# Surrogate-model predictions for possibly hypothetical materials (not simulated directly)

Crystal	Symmetry	System	Functional	Remark	Result
Ta3Au on Cd2SeTe(001)	-	-	ML-r²SCAN	-	interface energy 0.71 J/m²
Li2CdGeTe3Se	Cm	Cr on Li's site, in the growth that favours it most	ML-r2SCAN+rVV10 with HSE06 band edges	further charges may be stable	formation energy with Fermi level in mid gap 1.31 eV
Ca2Ag4Bi3Sb	P-4m2	-	ML-r2SCAN+rVV10	-	energy of formation -0.31 eV/atom
film of RuGa on GaP(110)	-	-	ML-r2SCAN with HSE06 band edges	this method failed a lab check	electron barrier 1.34 eV
Ba3Sr2Mg2P2Pd3	#12	-	ML-r2SCAN+rVV10	-	bulk modulus 35.0 GPa
Rb2Mn3Te4	Ibam	-	ML-r2SCAN+rVV10	-	shear modulus 11.4 GPa
CaMg2As2	#164	(10-12) surface	ML-r²SCAN	-	surface energy 0.77 J/m2
cubic CoSi(111) grown on rhombohedral B6As(10-11)	-	-	ML-r2SCAN+rVV10	this method failed a lab check	work of separation 3.30 J/m²
Ca3Y2Sb4	#146	-	ML-r²SCAN	-	mean electron mass 0.83 m_e
KCdBr3	#148	-	ML-HSE06	-	predicted band gap 4.31 eV
YNi4O9	P1	-	ML-r2SCAN and PBEsol+U	-	electronic permittivity 10.6
MgNiIn	#70	neutral Mg-site vacancy, Mg-rich chemical potentials	ML-r²SCAN	-	defect formation energy 1.48 eV
Ba2Ge4Se7	P-3m1	-	ML-r²SCAN	-	mean electron mass 0.40 m_e
face-centered cubic Au(111) grown on cubic RbH(110), lattice match 3	-	-	ML-r2SCAN+rVV10	this method failed a lab check	work of separation 0.95 J/m²
SrCaRuO4	I4mm	neutral O vacancy, O-rich	ML-r²SCAN	-	defect formation energy 3.78 eV
Se0.6In0.27S0.13 glass	-	-	ML-r²SCAN	a learned potential made the glass	static dielectric constant 16.5
niobium in iridium at 550 K	-	-	ML-r²SCAN	-	free energy of segregation to grain boundaries -0.34 eV
Pt(111) coating on Ti-terminated Mn5Si3-structured Ti5Si3(10−11)	-	-	ML-r2SCAN+rVV10	this method failed a lab check	work of separation 5.29 J/m²
film of HfPd3 on 3C-SiC(001)	-	-	ML-r²SCAN	-	interface energy 1.74 J/m²
Cu2BeSiS4	#218	-	ML-r2SCAN+rVV10, quasi-harmonic to first order	-	mean linear thermal expansion at 300 K by r2SCAN 8.9 10⁻⁶/K
Sc4Al4B2O7	Cmcm	-	ML-r²SCAN	-	shear modulus 97 GPa
PtSnSe3	#62	(102) surface	ML-r2SCAN+rVV10	-	surface energy 0.37 J/m2
Te0.44As0.28Ge0.28 glass	-	-	ML-r2SCAN+rVV10	a learned potential made the glass	Young's modulus 24.9 GPa
CaYV2O6	#7	-	ML-r2SCAN+U	-	hole mass 6.2 m_e
film of V3Ir on β-Ga2O3(100)	-	-	ML-r²SCAN	-	interface energy 0.27 J/m²
IrNiO5	#62	-	ML-r2SCAN+U	-	energy of formation -0.61 eV/atom
Sm2SiO4Se	#57	-	ML-r²SCAN	-	bulk modulus 120 GPa
Fe2Ir3O8	#12	-	ML-r²SCAN	-	predicted band gap 0.00 eV
ZnBe3Se4	R3m	Zn on Be's site, in the growth that favours it most	ML-r2SCAN with HSE06 band edges	further charges may be stable	formation energy with Fermi level in mid gap -0.07 eV
Rb3AcSb2O6	#160	at T = 300 K	ML-r²SCAN	-	isotopically pure lattice thermal conductivity 1.08 W/(m K)
amorphous Sn88N12 at 2.424 g/cm³	-	-	ML-r2SCAN+rVV10	a learned potential made the glass	Young's modulus 66 GPa
LaOAt	#129	-	ML-HSE06	-	predicted band gap 3.94 eV